# Output of a DFT surrogate for known or invented materials (not first-principles results)

When the Ca2AsI(10-14) [R-3m]/Cu2MgSiS4(110) [Pmn2_1] interface is calculated with ML-r²SCAN+rVV10 with HSE06 band edges, the valence offset (film less substrate) is 0.83 eV.
When the interface of Ge with In0.5625Al0.4375As0.375P0.625 grown on Ge(001) is calculated with ML-HSE06 with spin–orbit coupling (remark: this method failed a lab check), the electron barrier from the first layer into the second is 0.25 eV.